Cd5Hg10Te12S3 (C2, No. 5) | ML-r²SCAN+rVV10 and r²SCAN | largest thickness coupling k2 0.3 %
Mg3AsSe4Cl (P63mc, No. 186) | ML-r²SCAN+rVV10 and r²SCAN | largest thickness coupling k2 1.3 %